{"compound": "two-layer Sn3SiTe6", "method": "ML-r2SCAN+rVV10", "remark": "this method failed a lab check", "ideal work of separation [J m-2]": 0.31}
{"compound": "two-layer TaFeTe4", "method": "ML-r2SCAN+rVV10", "remark": "this method failed a lab check", "ideal work of separation [J m-2]": 0.36}
{"compound": "two-layer As2Te2S", "method": "ML-r2SCAN+rVV10", "remark": "this method failed a lab check", "ideal work of separation [J m-2]": 0.33}
{"compound": "bilayer US4Br", "method": "ML-r2SCAN+rVV10", "remark": "this method failed a lab check", "ideal work of separation [J m-2]": 0.26}
{"compound": "bilayer TiAlS4", "method": "ML-r2SCAN+rVV10", "remark": "this method failed a lab check", "ideal work of separation [J m-2]": 0.32}
{"compound": "two-layer Ta2O5", "method": "ML-r2SCAN+rVV10", "remark": "this method failed a lab check", "ideal work of separation [J m-2]": 0.43}
{"compound": "two-layer CdBr2O6", "method": "ML-r2SCAN+rVV10", "remark": "this method failed a lab check", "ideal work of separation [J m-2]": 0.56}
{"compound": "two-layer VTe2", "method": "ML-r2SCAN+rVV10", "remark": "this method failed a lab check", "ideal work of separation [J m-2]": 0.36}
{"compound": "two-layer PtTeS", "method": "ML-r2SCAN+rVV10", "remark": "this method failed a lab check", "ideal work of separation [J m-2]": 0.36}
{"compound": "two-layer As2SSe2", "method": "ML-r2SCAN+rVV10", "remark": "this method failed a lab check", "ideal work of separation [J m-2]": 0.31}
{"compound": "two-layer NiI2O8", "method": "ML-r2SCAN+rVV10", "remark": "this method failed a lab check", "ideal work of separation [J m-2]": 0.50}
{"compound": "two-layer TiOCl2", "method": "ML-r2SCAN+rVV10", "remark": "this method failed a lab check", "ideal work of separation [J m-2]": 0.20}
{"compound": "two-layer AlGeS3", "method": "ML-r2SCAN+rVV10", "remark": "this method failed a lab check", "ideal work of separation [J m-2]": 0.25}
{"compound": "bilayer W2BiCl10", "method": "ML-r2SCAN+rVV10", "remark": "this method failed a lab check", "ideal work of separation [J m-2]": 0.22}
{"compound": "two-layer V2PtSe6", "method": "ML-r2SCAN+rVV10", "remark": "this method failed a lab check", "ideal work of separation [J m-2]": 0.37}
{"compound": "two-layer NaSbO2", "method": "ML-r2SCAN+rVV10", "remark": "this method failed a lab check", "ideal work of separation [J m-2]": 0.32}
{"compound": "two-layer TiVS4", "method": "ML-r2SCAN+rVV10", "remark": "this method failed a lab check", "ideal work of separation [J m-2]": 0.34}
{"compound": "two-layer ScSCl", "method": "ML-r2SCAN+rVV10", "remark": "this method failed a lab check", "ideal work of separation [J m-2]": 0.21}
{"compound": "two-layer Nb3TeI7", "method": "ML-r2SCAN+rVV10", "remark": "this method failed a lab check", "ideal work of separation [J m-2]": 0.26}
{"compound": "bilayer LuOCl", "method": "ML-r2SCAN+rVV10", "remark": "this method failed a lab check", "ideal work of separation [J m-2]": 0.29}
{"compound": "two-layer TaFeTe2", "method": "ML-r2SCAN+rVV10", "remark": "this method failed a lab check", "ideal work of separation [J m-2]": 0.36}
{"compound": "two-layer SnPO3F", "method": "ML-r2SCAN+rVV10", "remark": "this method failed a lab check", "ideal work of separation [J m-2]": 0.31}
{"compound": "bilayer FeC2N2S2", "method": "ML-r2SCAN+rVV10", "remark": "this method failed a lab check", "ideal work of separation [J m-2]": 0.22}
{"compound": "bilayer Zn2In2S5", "method": "ML-r2SCAN+rVV10", "remark": "this method failed a lab check", "ideal work of separation [J m-2]": 0.52}
{"compound": "two-layer Nb2CoSe6", "method": "ML-r2SCAN+rVV10", "remark": "this method failed a lab check", "ideal work of separation [J m-2]": 0.36}
{"compound": "two-layer Sb2AsTe2", "method": "ML-r2SCAN+rVV10", "remark": "this method failed a lab check", "ideal work of separation [J m-2]": 0.36}
{"compound": "bilayer SiH", "method": "ML-r2SCAN+rVV10", "remark": "this method failed a lab check", "ideal work of separation [J m-2]": 0.16}
{"compound": "bilayer VNi2Pt2", "method": "ML-r2SCAN+rVV10", "remark": "this method failed a lab check", "ideal work of separation [J m-2]": 0.42}
{"compound": "bilayer InS", "method": "ML-r2SCAN+rVV10", "remark": "this method failed a lab check", "ideal work of separation [J m-2]": 0.24}
{"compound": "two-layer ThPtTe5", "method": "ML-r2SCAN+rVV10", "remark": "this method failed a lab check", "ideal work of separation [J m-2]": 0.34}
{"compound": "two-layer ScAsS3", "method": "ML-r2SCAN+rVV10", "remark": "this method failed a lab check", "ideal work of separation [J m-2]": 0.27}
{"compound": "two-layer MoZnTeO6", "method": "ML-r2SCAN+rVV10", "remark": "this method failed a lab check", "ideal work of separation [J m-2]": 0.54}